ThRb2F6 in P-62m by ML-r²SCAN → phonon free energy Fph(298 K) -11 meV per atom
Au4In2YCe in Pnma by ML-r²SCAN → phonon free energy Fph(298 K) -77 meV per atom
Be3Cs2S4 in Ibam by ML-r²SCAN → phonon free energy Fph(298 K) 7 meV per atom
fergusonite NbNdO4 by ML-r²SCAN → phonon free energy Fph(298 K) 36 meV per atom
Gd10Sr3GeO20 in C2/m by ML-r²SCAN → phonon free energy Fph(298 K) 18 meV per atom
Y7Ta4Ti11Co14 in R-3 by ML-r²SCAN → phonon free energy Fph(298 K) -17 meV per atom
GaHf2N in P6_3/mmc by ML-r²SCAN → phonon free energy Fph(298 K) -2 meV per atom
RbHoBeSe3 in Cmcm by ML-r²SCAN+rVV10 → phonon free energy Fph(298 K) -31 meV per atom
CaZnO2 in R-3m by ML-r²SCAN → phonon free energy Fph(298 K) 20 meV per atom
Ti4Mg3CaO12 in C2 by ML-r²SCAN → phonon free energy Fph(298 K) 52 meV per atom
Pt3Cu2 in P-3m1 by ML-r²SCAN → phonon free energy Fph(298 K) -37 meV per atom
Zn3GeO5 in P6_3mc by ML-r²SCAN → phonon free energy Fph(298 K) 36 meV per atom
MoY2N3 in C2/m by ML-r²SCAN → phonon free energy Fph(298 K) 33 meV per atom
Hf4VSiO10 in Fdd2 by ML-r²SCAN+U → phonon free energy Fph(298 K) 45 meV per atom
CsHBrF in Ima2 by ML-r²SCAN+rVV10 → phonon free energy Fph(298 K) 3 meV per atom
Ti4V2O9 in Cc by ML-r²SCAN+U → phonon free energy Fph(298 K) 49 meV per atom
ZnV4MgBa2O14 in Pnma by ML-r²SCAN → phonon free energy Fph(298 K) 39 meV per atom
AlLa3Si2S in C2/m by ML-r²SCAN → phonon free energy Fph(298 K) -18 meV per atom
LuF3 in Pnma by ML-r²SCAN → phonon free energy Fph(298 K) 17 meV per atom
SnRh2MgO6 in R3 by ML-r²SCAN → phonon free energy Fph(298 K) 54 meV per atom
AlNO3 in R-3c by ML-r²SCAN → phonon free energy Fph(298 K) 92 meV per atom
NaRb3S2 in P-4m2 by ML-r²SCAN+rVV10 → phonon free energy Fph(298 K) -51 meV per atom
Sr6BiAlB6S18 in C2 by ML-r²SCAN → phonon free energy Fph(298 K) 9 meV per atom
CaFePO4F2 in P2_1/c by ML-r²SCAN+U → phonon free energy Fph(298 K) 51 meV per atom
LiRb3Ru2O6 in C2/m by ML-r²SCAN → phonon free energy Fph(298 K) 13 meV per atom
CoGeTeO6 in P312 by ML-r²SCAN+U → phonon free energy Fph(298 K) 56 meV per atom
Bi6TlLiS10 in P31m by ML-r²SCAN → phonon free energy Fph(298 K) -42 meV per atom
NiIF6 in P-1 by ML-r²SCAN+U → phonon free energy Fph(298 K) 10 meV per atom
Na3K2As3O10 in C2/c by ML-r²SCAN → phonon free energy Fph(298 K) 27 meV per atom
ZnPt3O7 in Pmn21 by ML-r²SCAN+U → phonon free energy Fph(298 K) 51 meV per atom
Nb4Ra2Si2SO11 in Pmn2_1 by ML-r²SCAN+rVV10 → phonon free energy Fph(298 K) 44 meV per atom
Ag2Cu2Ho5AsS12 in F-43m by ML-r²SCAN+rVV10 → phonon free energy Fph(298 K) -23 meV per atom